Surrogate-model predictions

Calculations on a nearest-neighbor pair of Ti at an Al site and Mo on the Al site in α-Al2O3 with ML-estimated HSE06 yield a E_B (neutral) of 0.43 eV.